Estimated by a model fitted to DFT

Formula, Theory, Remark, Work of separation [J/m²]
Fm-3m Au(100) on Fm-3m Rb2PtCl6(111), ML-predicted r²SCAN+rVV10, this method failed a lab check: work of separation, 0.47